To the reader: each result here is what a machine-learned model estimates the named functional would give, not a calculation or measurement. Some random noise has been added.

The entry for NiAl (110) deposited over 14.3 atoms/nm² of O on N-terminated ε-TaN-structured TaN (11-21) (remark: this method has passed no lab check, and failed one on pairs that react) records the estimated r²SCAN+rVV10 work of adhesion (energy per area to part the interface into relaxed surfaces, leaving the impurity where the energy is lower) as 2.7 J/m2.
The relaxed separation work (lower of the values for leaving the impurity on the film or on the substrate) for the NiAl (110)/VSi2 (11-21) stack with 4.8 atoms/nm² of Mn between the layers (remark: this method has passed no lab check, and failed one on pairs that react), according to estimated r²SCAN+rVV10, is about 3.02 J/m2.
For a system consisting of Cr (110)/TaN-terminated ε-TaN-structured TaN (11-21) with S at 4.3 atoms per nm² between film and substrate (remark: this method has passed no lab check, and failed one on pairs that react), the estimated r²SCAN+rVV10 relaxed separation work (lower of the values for leaving the impurity on the film or on the substrate) is 1.9 J/m2.
The relaxed interfacial work of separation obtained with estimated DFT (r2SCAN) for an interface holding H impurities at 2.0e14 cm⁻² between Ag (111) and W2C (111) (remark: not checked against measurements) is 1.5 J/m2.
With estimated r²SCAN+rVV10, the relaxed separation energy per unit area for an interface holding B at an areal density of 7.8 nm^-2 between CuAu (101) and MoB (112) (remark: this method has passed no lab check, and failed one on pairs that react) is 3.0 J/m2.
The estimated DFT (r2SCAN) value of the relaxed separation work (lower of the values for leaving the impurity on the film or on the substrate) for a layer of Mo (110) on a substrate of Na2O (111) with 1/4 ML of Mg sandwiched between them (remark: not checked against measurements) is 1.5 J/m2.
Evaluating the interfacial work of separation for the Pt (111)/SrF2 (110) interface after the addition of 1.3e15 atoms/cm² of Ti (remark: not checked against measurements) with estimated DFT (r2SCAN) gives about 1.0 J/m2.
